Pt3Ru on amorphous ZrO2 with 7 O/nm² between them
functional: ML-r2SCAN meta-GGA
remark: a learned potential made the glass; this method failed a lab check
effective work function: 6.02 eV

ScMo on amorphous ZrO2
functional: ML-r2SCAN meta-GGA
remark: a learned potential made the glass; this method failed a lab check
effective work function: 3.60 eV

Zn3Ta/amorphous Al2O3, with 4.5 O/nm² at the interface
functional: ML-r2SCAN meta-GGA
remark: a learned potential made the glass; this method failed a lab check
effective work function: 4.58 eV

Ta3Si/amorphous HfSiO4
functional: ML-r2SCAN meta-GGA
remark: a learned potential made the glass; this method failed a lab check
effective work function: 4.17 eV

crystalline HfTiC2/amorphous ZrO2
functional: ML-r2SCAN meta-GGA
remark: a learned potential made the glass; this method failed a lab check
effective work function: 4.59 eV

crystalline Mo3WC4/amorphous HfO2, with 7 O/nm² at the interface
functional: ML-r2SCAN meta-GGA
remark: a learned potential made the glass; this method failed a lab check
effective work function: 4.55 eV

Sb3Pd on amorphous HfO2 with 4.5 O/nm² between them
functional: ML-r2SCAN meta-GGA
remark: a learned potential made the glass; this method failed a lab check
effective work function: 5.19 eV

crystalline Pd3Sc/amorphous Al2O3, with 2 O/nm² at the interface
functional: ML-r2SCAN meta-GGA
remark: a learned potential made the glass; this method failed a lab check
effective work function: 4.71 eV